formula & symmetry & system & method & remark & result \\
\hline
P$\bar{3}$1c Ti$_{6}$O(10$\bar{1}$0)/I$\bar{4}$2m Cu$_{2}$ZnGeSe$_{4}$(103) interface & - & - & ML-r²SCAN+rVV10 with HSE06 band edges & this method failed a lab check & electron injection barrier 0.18 eV \\
Gd$_{2}$RbF$_{7}$ & No. 65 & - & ML-r²SCAN & - & estimated E$_{g}$ 6.26 eV \\
PtSb deposited on 3C-SiC(100) & - & - & ML-r²SCAN & - & interface energy 0.85 J/m² \\
Sr$_{0.5}$Ba$_{0.5}$HfO$_{3}$/BaTiO$_{3}$, (001) orientation, at the in-plane lattice constant of SrTiO$_{3}$ & - & - & an ML model of a dielectric-dependent hybrid + SOC & this method failed a lab check & CBO (BaTiO$_{3}$ relative to Ba$_{0.5}$Sr$_{0.5}$HfO$_{3}$) -1.98 eV \\
amorphous Hf$_{0.4}$Ta$_{0.34}$Al$_{0.26}$O$_{2.04}$ & - & - & ML-r²SCAN & a learned potential made the glass & zero-frequency dielectric constant 16.0 \\
amorphous Ge$_{0.13}$Se$_{0.42}$S$_{0.45}$ & - & - & ML-r²SCAN+rVV10 & a learned potential made the glass & energy of formation from the elements -0.03 eV/atom \\
Rb3Ra2F7 & I4/mmm & - & ML-r²SCAN+U & - & K$_{0}$ 34.7 GPa \\
GaIn$_{7}$Y$_{2}$N$_{10}$ & No. 1 & - & ML-r²SCAN & - & static k value 14.4 \\
Fm-3m Rh(111) on Im-3m V(111) & - & - & ML-r²SCAN+rVV10 & this method failed a lab check & work of interfacial separation 5.71 J/m² \\
I4/mmm In(101) on Fm-3m TiN(100) & - & - & ML-r²SCAN+rVV10 & this method failed a lab check & work of interfacial separation 0.95 J/m² \\
BaO$_{4}$Ti$_{8}$ & No. 139 & - & ML-r²SCAN & - & shear modulus 76 GPa \\
Sn$_{3}$Co$_{2}$Fe & No. 65 & tin vacancy migration, path: the easiest & ML-r²SCAN on a learned potential's paths & - & migration energy ΔE$_{m}$ 0.92 eV \\
P63/mmc Ti2GaN(0001) on P-3m1 BaMg2P2(0001) & - & - & ML-r²SCAN+rVV10 & this method failed a lab check & work of interfacial separation 2.05 J/m² \\
V$_{6}$Sr$_{5}$O$_{18}$(021) surface & No. 65 & - & ML-r²SCAN & - & surface formation energy 0.99 J/m² \\
stack with a mixed oxide of lithium (75%) and strontium (25%) between amorphous SiO$_{2}$ and amorphous HfO$_{2}$ & - & - & ML-r²SCAN & a learned potential made the glass; this method failed a lab check; the HfO2 is largely crystalline & threshold voltage shift -0.965 V \\
amorphous Si–B–C (23 at.% Si, 39 at.% B and 38 at.% C, ρ = 2.112 g/cm³) & - & - & ML-r²SCAN+rVV10 & a learned potential made the glass & Young's modulus 180 GPa \\
PaBr(0001) surface & No. 166 & - & ML-r²SCAN & - & ΔE_H* (r2SCAN) -0.27 eV \\
Na$_{3}$SbO$_{3}$ & No. 217 & calcium dopant on a sodium site (CaNa) & ML-r²SCAN with HSE06 band edges & further charges may be stable & (0/+) donor level above the valence band 2.95 eV \\
HgCoFeLi$_{3}$S$_{5}$ & No. 1 & - & ML-r²SCAN & - & estimated E$_{g}$ 0.82 eV \\
Ti$_{12}$Li$_{2}$S$_{25}$ & No. 1 & - & ML-HSE & - & ε$_{∞}$ 10.3 \\
NiSmB$_{4}$ & No. 65 & - & ML-r²SCAN & - & electron-phonon resistivity at 300 K 27.4 μΩ·cm \\
lanthanum lutetium oxide & No. 167 & neutral lanthanum vacancy (VLa), μ_La at the La-rich limit & ML-r²SCAN & - & defect formation enthalpy ΔH$_{f}$ 12.29 eV \\
β-Ga$_{1.5}$Al$_{0.5}$O$_{3}$/β-AlGa$_{0.5}$In$_{0.5}$O$_{3}$, (010) orientation, at the in-plane lattice constant of β-Al$_{0.75}$In$_{0.25}$GaO$_{3}$ & - & - & an ML model of a dielectric-dependent hybrid + SOC & this method failed a lab check & CBO (β-AlIn$_{0.5}$Ga$_{0.5}$O$_{3}$ relative to β-Al$_{0.5}$Ga$_{1.5}$O$_{3}$) -0.45 eV \\
In$_{51}$Mn$_{3}$Mg$_{8}$Hf$_{5}$Y$_{10}$ & No. 65 & - & ML-r²SCAN & - & Drude plasma frequency 2.83 eV \\
YScOS2 & P4/nmm & - & ML-r²SCAN & - & estimated E$_{g}$ 0.43 eV \\
Ni2Ga3 on AlN(000-1) & - & - & ML-r²SCAN with HSE06 band edges & this method failed a lab check & electron injection barrier 2.71 eV \\
Fm$\bar{3}$m CaO(100) on top of I4$_{1}$/amd YVO$_{4}$(100) & - & - & ML-r²SCAN+rVV10 with HSE06 band edges & - & VBO (CaO relative to YVO$_{4}$) 2.24 eV \\
Re(0001) contact to single-layer Bi$_{2}$Te$_{3}$ & - & - & ML-r²SCAN+rVV10 & - & W$_{ad}$ (unrelaxed) 1.71 J/m² \\
Pt$_{4}$SrGe$_{6}$ & No. 24 & - & ML-r²SCAN & - & K$_{0}$ 122 GPa \\
Bi$_{4}$PbS$_{7}$ & No. 164 & - & ML-r²SCAN+rVV10 & without LO-TO splitting & top zone-centre optical mode 270 cm^-1 \\
Fm-3m ThN(100) on Cmc21 ZrGeTe4(010) & - & - & ML-r²SCAN+rVV10 with HSE06 band edges & this method failed a lab check & electron injection barrier 0.27 eV \\
amorphous W62Hf29Y9 oxide & - & - & ML-r²SCAN+rVV10 & a learned potential made the glass & Young's modulus 51.6 GPa \\